HfTiCSb (No. 186), (21-30) surface / ML-r2SCAN meta-GGA / surface energy 1.4 J/m²
Sr3Re5Os (P4bm), (100) surface / ML-r2SCAN meta-GGA / surface energy 1.0 J/m²
Cs₂K₂B₁₀O₁₇ (No. 15), (010) surface / ML-r2SCAN meta-GGA / surface energy 0.4 J/m²
ZrTiSbAs (No. 186), (10-16) surface / ML-r2SCAN meta-GGA / surface energy 1.3 J/m²
Ti₂Al₂Ga₆Ru₅ (No. 99), (111) surface / ML-r2SCAN meta-GGA / surface energy 1.8 J/m²
Hf₂Ti₂Te₅As (No. 12), (10-1) surface / ML-DFT (PBEsol) / surface energy 0.3 J/m²
Fr₆Ba₂GeTe₃S₄ (No. 14), (10-3) surface / ML-r²SCAN+rVV10 / surface energy 0.3 J/m²
Pd₃P (No. 63), (001) surface / ML-DFT (PBEsol) / surface energy 1.5 J/m²